CaIrO (P4_2/mmc) by ML-DFT-r2SCAN → elastic constant (C11) 291 GPa
Na2H14C7N6 (P2) by ML-DFT-HSE06 → electronic polarisability 21.1 Å³ per formula unit
K2In7 (P-3m1) by ML-DFT-r2SCAN → elastic constant (C11) 42 GPa
Cu2HgSiSe4 (Pmn21), In on Cu's site, in the growth that favours it most by ML-r2SCAN with HSE06 band edges (remark: further charges may be stable) → formation energy with Fermi level at valence band top (charge +1) 0.99 eV
Si4H12N6 (P21/c) by ML-r2SCAN+rVV10 shifted to the HSE06 gap → Abbe number 46.0
CaMnWO5 (Immm) by ML-r2SCANh → lead of parallel spins over the best other order -12 meV per magnetic atom
Sc2Cr3O12 (Pbcn) by ML-DFT-r2SCAN → Young's modulus 60 GPa
Mg3ZnSc2Sn3 (C2/m) by ML-DFT-r2SCAN → transverse sound speed 2.49 km/s
Rh3OsZn2 (P4/mmm) by ML-DFT-r2SCAN → universal anisotropy index 0.86
P2O5 (Pmmn), at 300 K by ML-DFT-r2SCAN → lattice thermal diffusivity 4.6 mm²/s
AlO(OH) (R3m) by ML-r2SCAN+U+rVV10 → Young's modulus 193 GPa
ordered Ba3.75Ca1.25CuPt4 (I4mm) by ML-DFT-r2SCAN → Debye temperature 166 K
Gd3Rh2Au (Pmn2_1) by ML-r2SCAN+rVV10 → density 11.0 g/cm³
Sc2(CN2)3 (C2/m) by ML-r2SCAN shifted to the HSE06 gap → onset of direct absorption at 10 per μm 3.63 eV
Sr2CuAu (Pmc2_1) by ML-DFT-r2SCAN → lowest plasma frequency 2.84 eV
Zr6MoAu (I4/mmm) by ML-DFT-r2SCAN → interband ε2 (2 eV) 24.8
GdAlSi (I4_1md) by ML-DFT-r2SCAN → magnetisation 0.006 T
LuW6Ge6 (P6/mmm) by ML-DFT-r2SCAN → lowest plasma frequency 2.47 eV
Ge2LaAl7 (P-4m2) by ML-DFT-r2SCAN → interband ε2 (1.5 eV) 41.9
CuCAsS (R3m) by ML-DFT-r2SCAN → elastic constant (C12) 48 GPa
Ta2Ir2Al (P4/mbm) by ML-DFT-r2SCAN → absorption of a small sphere in water (400 to 700 nm) 10.0 μm²/μm³
Na2TiO3 (C2/c) by ML-DFT-r2SCAN → refractive index 1.79
BaBi3Sc3TiO12 (R3) by ML-r2SCAN+U → widest phonon gap 30 cm-1
K2SiF6 (P6_3mc), at 300 K by ML-DFT-r2SCAN → four phonon percent of heat carrying phonons scattering 25.1